| compound | theory | interface energy [J/m²] |
|---|---|---|
| Pd$_{2}$Ge/beryllium telluride (001) Schottky contact | ML-r²SCAN | 1.04 |